Machine-learning estimates, not calculations

* HfO2 (space group Pca21), Si on O's site next to a vacancy of Hf: ML-estimated HSE06 binding energy at E_F = the host's own trapped hole's level 4.56 eV
* β-Ga2O3, O occupying one Ga site and the Ga vacancy side by side: ML-HSE06 neutral complex dissociation energy 2.74 eV
* wurtzite GaN, Y occupying one Ga site with As on the N sublattice as its nearest neighbour: ML-estimated HSE06 binding energy of the +1 complex -0.16 eV
* c-Si, Y-on-Si substitution immediately neighbouring one S atom in place of a host Si atom: ML-estimated HSE06 energy gain upon S_Si(+1) + Y_Si(-1) → S_Si–Y_Si(0) 1.72 eV